Estimates from a network trained on simulations for real and hypothetical materials (not first-principles results)

Calculations on TaTe4(110) (P4/mcc) grown on ZrTe(10-10) (P-6m2) with ML-r2SCAN+rVV10 yield a contact potential of -0.74 eV.

With ML-r2SCAN shifted to the HSE06 gap + SOC, we obtain for orthorhombic GaOI in Pca21 a Abbe number of 14.0.